Surrogate-model predictions for materials that may not exist:

Q: What does ML-HSE06 give for F on the O site in palladium(II) selenite (PdSeO<sub>3</sub>) (space group C2/m) (remark: further charges may be stable)?
A: The (-/0) charge transition level below the CBM is 0.43 eV.

Q: What does ML-r2SCAN with HSE06 band edges give for Co on the Ga site in In<sub>3</sub>GaO<sub>6</sub> (space group Ia-3) (remark: further charges may be stable)?
A: The (-/0) charge transition level below the CBM is 0.66 eV.

Task: estimate the ML-HSE06 result for Zn on the O site in Ba<sub>2</sub>Sc<sub>2</sub>(B<sub>2</sub>O<sub>5</sub>)(BO<sub>3</sub>)<sub>2</sub> (space group C2/c) (remark: further charges may be stable).
Answer: (-/0) charge transition level below the CBM 1.15 eV

Task: estimate the ML-HSE06 result for Hf on Tb's site in TbPO4 (space group I41/amd) (remark: further charges may be stable; 4f levels left out).
Answer: (-/0) charge transition level below the CBM 0.36 eV

Task: estimate the ML-DD-RSH-CAM result for P on the Si site in AlSi<sub>2</sub>SnAs<sub>2</sub> (space group C2/m) (remark: further charges may be stable).
Answer: (-/0) charge transition level below the CBM 0.07 eV

Task: estimate the ML-HSE06 result for Fe on the Al site in Ag<sub>2</sub>Al<sub>2</sub>OSe<sub>3</sub> (space group C2) (remark: further charges may be stable).
Answer: (-/0) charge transition level below the CBM 1.02 eV

Task: estimate the ML-HSE06 result for a Cl monovacancy in AgSO<sub>3</sub>Cl (space group P2<sub>1</sub>) (remark: further charges may be stable).
Answer: (-/0) charge transition level below the CBM 2.47 eV

Task: estimate the ML-HSE06 result for Ni on the Zn site in zinc silicon diarsenide (ZnSiAs<sub>2</sub>) (space group I-42d) (remark: further charges may be stable).
Answer: (-/0) charge transition level below the CBM 0.93 eV

Q: What does ML-HSE06 give for Rh on the Hg site in CdHgS<sub>2</sub> (space group P-4m2) (remark: further charges may be stable)?
A: The (-/0) charge transition level below the CBM is 0.01 eV.

Q: What does ML-r2SCAN with HSE06 band edges give for N on the O site in yttrium sesquioxide (Y<sub>2</sub>O<sub>3</sub>) (space group Pccn) (remark: further charges may be stable)?
A: The (-/0) charge transition level below the CBM is 2.60 eV.

Q: What does ML-r2SCAN with HSE06 band edges give for N on the O site in Y<sub>3</sub>ScO<sub>6</sub> (space group R-3) (remark: further charges may be stable)?
A: The (-/0) charge transition level below the CBM is 3.80 eV.

Q: What does ML-r2SCAN with HSE06 band edges give for In on the Sn site in ditin(II) oxide sulfate (Sn<sub>2</sub>O(SO<sub>4</sub>)) (space group P-42<sub>1</sub>c) (remark: further charges may be stable)?
A: The (-/0) charge transition level below the CBM is 2.80 eV.